Machine-learning estimates (not simulated directly)

crystal  symmetry  functional  interband ε_2 at 1 eV
Ta4NiGa  P4/mcc  ML-r2SCAN  37.2
Sr₂RhPdN₂  Pmmm  ML-r2SCAN  6.4
Mg₄Al₃Si₃B₁₂Ru₂  Pc  ML-r2SCAN  13.8
Sr₂AgRhO₆  P2₁/c  ML-r2SCAN  13.1